ML-r2SCAN shifted to the HSE06 gap gives monoclinic Ba4O3F2 [C2/m] a real part of the complex refractive index at 589 nm of 1.80.
ML-r2SCAN shifted to the HSE06 gap gives cubic Be2Si2As3P [Pn-3m] a real part of the complex refractive index at 589 nm of 3.32.
ML-r2SCAN shifted to the HSE06 gap gives Sr2CaTi3O9 [Pm] a real part of the complex refractive index at 589 nm of 2.28.
ML-r2SCAN shifted to the HSE06 gap gives trigonal CsPa(CaO4)2 [P-3] a real part of the complex refractive index at 589 nm of 1.76.
ML-r2SCAN+U shifted to the HSE06 gap gives tetragonal SnAlSbO6 [P4_2nm] a real part of the complex refractive index at 589 nm of 1.93.
ML-r2SCAN+U predicts that ilmenite-type CoTiO3 has a real part of the complex refractive index at 589 nm of 2.51.
ML-r2SCAN+rVV10 shifted to the HSE06 gap gives orthorhombic Ba3SnTeO4 [Cmcm] a real part of the complex refractive index at 589 nm of 2.23.
ML-r2SCAN+rVV10 shifted to the HSE06 gap predicts that triclinic C19H38O7 [P1] has a real part of the complex refractive index at 589 nm of 1.57.
ML-r2SCAN+rVV10 shifted to the HSE06 gap gives triclinic Bi12H12Br2Cl2TlN2 [P-1] a real part of the complex refractive index at 589 nm of 3.56.
ML-r2SCAN+rVV10 shifted to the HSE06 gap gives monoclinic CaSnI4 [C2/m] a real part of the complex refractive index at 589 nm of 2.45.
ML-r2SCAN+U+rVV10 shifted to the HSE06 gap predicts that C4H8Br2NiO6 [P21/c] has a real part of the complex refractive index at 589 nm of 1.69.
ML-r2SCAN shifted to the HSE06 gap predicts that tetragonal MgLa2ZnO5 [I4/mcm] has a real part of the complex refractive index at 589 nm of 2.05.
ML-r2SCAN shifted to the HSE06 gap gives hexagonal Tl2SrO2 [P6_3mc] a real part of the complex refractive index at 589 nm of 2.81.
ML-r2SCAN shifted to the HSE06 gap+SOC gives rhombohedral Na3PaSe4 [R-3m] a real part of the complex refractive index at 589 nm of 2.69.
ML-r2SCAN shifted to the HSE06 gap gives monoclinic BaSr(CO3)2 [C2/c] a real part of the complex refractive index at 589 nm of 1.65.
an ML model of an independent-particle absorption spectrum (r2SCAN, shifted to G0W0's gap) predicts that monoclinic Li2AgSiO4 [C2/c] has a real part of the complex refractive index at 589 nm of 2.33.
ML-r2SCAN shifted to the HSE06 gap predicts that tetragonal KLaRuO4 [P-42_1m] has a real part of the complex refractive index at 589 nm of 2.52.
ML-r2SCAN+rVV10 shifted to the HSE06 gap predicts that monoclinic C10H7FN2O2 [P2_1] has a real part of the complex refractive index at 589 nm of 1.87.
ML-r2SCAN+rVV10 shifted to the HSE06 gap gives cubic Fr6CdI8 [Fm-3m] a real part of the complex refractive index at 589 nm of 1.81.
ML-r2SCAN shifted to the HSE06 gap predicts that AgPtIO6 [P-31c] has a real part of the complex refractive index at 589 nm of 2.60.
ML-r2SCAN+rVV10 shifted to the HSE06 gap predicts that monoclinic C15H18O3Pt [P2_1] has a real part of the complex refractive index at 589 nm of 1.87.
ML-r2SCAN+rVV10 shifted to the HSE06 gap predicts that Li2SrZn2Se4 [C2/m] has a real part of the complex refractive index at 589 nm of 2.43.
ML-r2SCAN+rVV10 shifted to the HSE06 gap predicts that rhombohedral NaPuSeS [R3m] has a real part of the complex refractive index at 589 nm of 2.62.
ML-r2SCAN shifted to the HSE06 gap+SOC predicts that tetragonal CdGe4Te5 [I4/mmm] has a real part of the complex refractive index at 589 nm of 4.00.